1. tetrabromostannane (SnBr₄) in P2₁/c, #14, substitutional tellurium on the bromine site (Te(Br)): an ML model of the study of a defect (r²SCAN+rVV10, against HSE06's band edges) (remark: further charges may be stable) defect formation energy E_f (E_F at midgap, most favorable chemical potentials) 1.3 eV
2. indium(II) sulfide (InS) in P6₃/mmc, #194, missing indium atom (v(In)), growth conditions giving the lowest defect formation energy: ML-r²SCAN+rVV10 with HSE06 band edges (remark: further charges may be stable) defect formation energy at mid-gap 2.5 eV
3. Cd3ZnBe2S6 in I-42d, Li on Cd's site: an ML model of the study of a defect (r²SCAN+rVV10, against HSE06's band edges, with one trapped carrier's self-interaction removed) (remark: further charges may be stable) defect formation energy E_f (E_F at midgap, most favorable chemical potentials) -0.1 eV
4. ZnMgTe₂ in Pmn2₁, #31, zinc on the magnesium site (Zn(Mg)), growth conditions giving the lowest defect formation energy: ML-r²SCAN+rVV10 with HSE06 band edges (remark: further charges may be stable) defect formation energy at mid-gap 0.0 eV
5. Cr₄Zn₃Si₂O₁₃ in P2₁/c, #14, interstitial bromine (Brᵢ): an ML model of the study of a defect (r²SCAN, against HSE06's band edges) (remark: further charges may be stable) defect formation energy E_f (E_F at midgap, most favorable chemical potentials) 5.9 eV
6. MgCaSrP₂ in Cmc2₁, #36, interstitial nitrogen (Nᵢ): an ML model of the study of a defect (r²SCAN+rVV10, against HSE06's band edges, with one trapped carrier's self-interaction removed) (remark: further charges may be stable) defect formation energy E_f (E_F at midgap, most favorable chemical potentials) 1.9 eV
7. CdZn4O5 in I-4m2, F on O's site, in the growth that favours it most: ML-r²SCAN with HSE06 band edges (remark: further charges may be stable) defect formation energy at mid-gap -0.6 eV
8. Ga₂TeSe₂ in I4₁md, #109, substitutional fluorine on the selenium site (F(Se)), growth conditions giving the lowest defect formation energy: ML-r²SCAN+rVV10 with HSE06 band edges (remark: further charges may be stable) defect formation energy at mid-gap 1.6 eV
9. Ta₄Tl₂O₁₁ in C2/c, #15, substitutional bromine on the oxygen site (Br(O)): an ML model of the study of a defect (r²SCAN, against HSE06's band edges, with one trapped carrier's self-interaction removed) (remark: further charges may be stable) defect formation energy E_f (E_F at midgap, most favorable chemical potentials) 1.7 eV
10. CuFeSc2O6 in Ibca, Cl on O's site, in the growth that favours it most: ML-r²SCAN with HSE06 band edges (remark: further charges may be stable) defect formation energy at mid-gap 2.0 eV
11. NbK₃Te₄ in Pnma, #62, substitutional indium on the niobium site (In(Nb)), growth conditions giving the lowest defect formation energy: ML-r²SCAN+rVV10 with HSE06 band edges (remark: further charges may be stable) defect formation energy at mid-gap 0.9 eV
12. titanium(IV) oxide (TiO₂) in Pbca, #61, interstitial hydrogen (Hᵢ): an ML model of the study of a defect (r²SCAN, against HSE06's band edges) (remark: further charges may be stable) defect formation energy E_f (E_F at midgap, most favorable chemical potentials) -0.4 eV
13. Li₈N₂Te in I4₁md, #109, substitutional silicon on the nitrogen site (Si(N)), growth conditions giving the lowest defect formation energy: ML-r²SCAN with HSE06 band edges (remark: further charges may be stable) defect formation energy at mid-gap 4.3 eV
14. Dy2FeN3 in Immm, N vacancy, in the growth that favours it most: ML-r²SCAN with HSE06 band edges (remark: further charges may be stable) defect formation energy at mid-gap 0.0 eV
15. LaLiTe₂ in R3̄m, #166, missing lithium atom (v(Li)), growth conditions giving the lowest defect formation energy: ML-r²SCAN with HSE06 band edges (remark: further charges may be stable) defect formation energy at mid-gap 0.4 eV
16. ZnCd₂Se₃ in Imm2, #44, substitutional fluorine on the selenium site (F(Se)), growth conditions giving the lowest defect formation energy: ML-r²SCAN+rVV10 with HSE06 band edges (remark: further charges may be stable) defect formation energy at mid-gap 0.8 eV
17. Ga₄SbAs₃ in P4̄3m, #215, antimony self-interstitial (Sbᵢ), growth conditions giving the lowest defect formation energy: ML-r²SCAN+rVV10 with HSE06 band edges (remark: further charges may be stable) defect formation energy at mid-gap 3.8 eV
18. TiZrCeCa₃N₆ in R32, #155, missing nitrogen atom (v(N)), growth conditions giving the lowest defect formation energy: ML-r²SCAN with HSE06 band edges (remark: further charges may be stable) defect formation energy at mid-gap -0.4 eV
19. Ca4Hg2CO7 in C2/m, O on Ca's site: an ML model of the study of a defect (r²SCAN, against HSE06's band edges) (remark: further charges may be stable) defect formation energy E_f (E_F at midgap, most favorable chemical potentials) 2.9 eV
20. V₄SiGeS₈ in C2/c, #15, substitutional bismuth on the sulfur site (Bi(S)), growth conditions giving the lowest defect formation energy: ML-r²SCAN+rVV10 with HSE06 band edges (remark: further charges may be stable) defect formation energy at mid-gap 2.2 eV
21. Sr₂BaO₃ in Immm, #71, substitutional hafnium on the strontium site (Hf(Sr)), growth conditions giving the lowest defect formation energy: ML-r²SCAN with HSE06 band edges (remark: further charges may be stable) defect formation energy at mid-gap -1.6 eV
22. PtWS₄ in Cmm2, #35, missing tungsten atom (v(W)), growth conditions giving the lowest defect formation energy: ML-r²SCAN+rVV10 with HSE06 band edges (remark: further charges may be stable) defect formation energy at mid-gap 3.1 eV
23. kesterite-type copper zinc tin sulphide, interstitial hydrogen (Hᵢ), growth conditions giving the lowest defect formation energy: ML-r²SCAN with HSE06 band edges (remark: further charges may be stable) defect formation energy at mid-gap 1.5 eV
24. SnPt₂S₆ in C2/m, #12, substitutional antimony on the tin site (Sb(Sn)), growth conditions giving the lowest defect formation energy: ML-r²SCAN+rVV10 with HSE06 band edges (remark: further charges may be stable) defect formation energy at mid-gap 0.1 eV
25. Na4TcO5 in P-1, interstitial Na, in the growth that favours it most: ML-r²SCAN with HSE06 band edges (remark: further charges may be stable) defect formation energy at mid-gap 1.0 eV
26. C₃₀H₄₁KO₆Si in R3m, #160, substitutional fluorine on the oxygen site (F(O)), growth conditions giving the lowest defect formation energy: ML-r²SCAN with HSE06 band edges (remark: further charges may be stable) defect formation energy at mid-gap 1.6 eV
27. bismuth antimonide (BiSb) in F4̄3m, #216, missing antimony atom (v(Sb)), growth conditions giving the lowest defect formation energy: ML-r²SCAN+rVV10 with HSE06 band edges (remark: further charges may be stable) defect formation energy at mid-gap 1.4 eV
28. MgZn7O8 in Cm, F on O's site, in the growth that favours it most: ML-r²SCAN with HSE06 band edges (remark: further charges may be stable) defect formation energy at mid-gap -0.4 eV
29. Pa2O5 in C2/m, interstitial H, in the growth that favours it most: ML-r²SCAN with HSE06 band edges (remark: further charges may be stable) defect formation energy at mid-gap 0.3 eV
30. SnSr₂K₄P₄ in P1̄, #2, substitutional silicon on the phosphorus site (Si(P)), growth conditions giving the lowest defect formation energy: ML-r²SCAN+rVV10 with HSE06 band edges (remark: further charges may be stable) defect formation energy at mid-gap 1.8 eV
31. LuAl7Se12 in R-3c, Zr on Al's site, in the growth that favours it most: ML-r²SCAN+rVV10 with HSE06 band edges (remark: further charges may be stable) defect formation energy at mid-gap 0.7 eV
32. Li4CaSb2 in R-3m, Li vacancy, in the growth that favours it most: ML-r²SCAN with HSE06 band edges (remark: further charges may be stable) defect formation energy at mid-gap -0.1 eV